Sc3Bi2S (Immm), (001) surface by ML-DFT (r2SCAN) → electron work function 3.6 eV
Sn5CsCl11 (C2/m, No. 12), V_Cl migration, ion charge: -1, path: the easiest by ML-HSE06 on a learned potential's paths → activation energy for migration 0.3 eV
Be3NbAl3In2Si2O17 (P21/m), Ti on Al's site by ML-hybrid DFT (HSE06) (remark: further charges may be stable) → acceptor level (0/-) above E_v 5.0 eV
ScHf3Zn8 (P3m1), (01-13) surface by ML-DFT (r2SCAN) → electron work function 4.0 eV
amorphous tellurium lanthanum titanium oxynitride (La/(Te+La+Ti) = 0.34, Ti/(Te+La+Ti) = 0.12, N/(N+O) = 0.2) by ML-DFT (r2SCAN) (remark: a learned potential made the glass) → formation energy per atom (ΔE_f) -2.1 eV/atom
P21/c NdS2(100) on P63/mmc InTe2(0001) by ML-r2SCAN+rVV10 (remark: this method failed a lab check) → work of separation 0.3 J m-2
V2TaC2 (I4/mmm, No. 139) by ML-r2SCAN, quasi-harmonic to first order → r2SCAN-calculated average linear thermal expansivity at T = 300 K 5 10⁻⁶/K
amorphous P0.66Zr0.34O2.33 by ML-r2SCAN+rVV10 (remark: a learned potential made the glass) → mass density 3.3 g/cc
(111)-oriented Hf6BTe2 surface (Pn-3m, No. 224) by ML-DFT (r2SCAN) → electron work function 3.8 eV
GaOsSi3 (I4mm) by ML-DFT (r2SCAN) → estimated E_gap 0.0 eV
amorphous Si0.46S0.54 by ML-hybrid DFT (HSE06) (remark: a learned potential made the glass) → estimated energy gap excluding band tails 3.0 eV
Rh2Ca3H12 (P-3m1, No. 164) by ML-DFT (r2SCAN) → ΔE_f -0.6 eV/atom
(331)-oriented RuRa2H6 surface (Fm-3m, No. 225) by ML-r2SCAN+rVV10 → ionization energy 3.0 eV
(0001)-oriented PbB12H12 surface (P31c, No. 159) by an ML model of the study of adsorption in HSE06+D4 (starting from r2SCAN's structures) → HSE06-D4 E_ad of S 0.7 eV
P3221 SiO2(10-10) on P4mm BaTiO3(100) by ML-r2SCAN+rVV10 with HSE06 band edges → ΔE_v (SiO2 relative to BaTiO3) -1.4 eV
Be2SrN2 (I4/mcm, No. 140), H_i, in the growth that favours it most by ML-r2SCAN with HSE06 band edges (remark: further charges may be stable) → formation energy for E_F in the middle of the band gap 0.8 eV
CuRh2Se (Fm-3m, No. 225) by ML-DFT (r2SCAN) → plasma energy 4.5 eV
Na4HfO4 (P-421c) by ML-hybrid DFT (HSE06) → estimated E_gap 4.5 eV
amorphous B0.37Te0.63 by ML-r2SCAN+rVV10 (remark: a learned potential made the glass) → formation energy per atom (E_form) 0.1 eV/atom
SrCsAs (P4/nmm, No. 129) by ML-r2SCAN+rVV10 → effective mass of electrons 0.3 m_e
In4Ga7SbTe2O3 (P21) by ML-r2SCAN+rVV10 → estimated E_gap 0.0 eV
amorphous Fe0.59B0.24C0.17 by ML-DFT (r2SCAN) (remark: a learned potential made the glass; the modulus is about 15% above a fully relaxed glass's) → elastic modulus 215 GPa
TaCrC (R-3m), (11-20) surface by ML-DFT (r2SCAN) → E_surf 2.7 J m-2
CuZnPdF6 (C2/c), at 300 K by ML-r2SCAN+U → k_L (no isotope scattering) 2.9 W/m-K
amorphous Si88La12 oxynitride with 53% N by ML-DFT (r2SCAN) (remark: a learned potential made the glass) → zero-frequency dielectric constant 9
amorphous Fe75Sr15Co10 by ML-DFT (r2SCAN) (remark: a learned potential made the glass) → formation energy per atom (E_form) 0.2 eV/atom
distrontium ruthenate (Fddd, No. 70), V_Sr, in the growth that favours it most by ML-r2SCAN with HSE06 band edges (remark: further charges may be stable) → formation energy for E_F in the middle of the band gap 1.7 eV
Si1−xGex (x = 0.25)/Si interface on a (001) Si0.875Sn0.125 substrate by ML-HSE06+SOC (remark: this method failed a lab check) → ΔE_c (Si relative to Si0.75Ge0.25) -0.2 eV
amorphous Te80Nb12La8 oxide by ML-r2SCAN+rVV10 (remark: a learned potential made the glass) → formation energy per atom (E_form) -1.5 eV/atom
amorphous Ge0.6Ba0.4O1.6 by ML-r2SCAN+rVV10 (remark: a learned potential made the glass) → mass density 4.8 g/cc
lanthanum(III) telluride (Pnma, No. 62), V_Te migration, ion charge: -2, path: the easiest by ML-r2SCAN+rVV10 on a learned potential's paths → activation energy for migration 0.9 eV
V2ZrN6 (Fdd2, No. 43) by ML-hybrid DFT (HSE06) → estimated E_gap 0.3 eV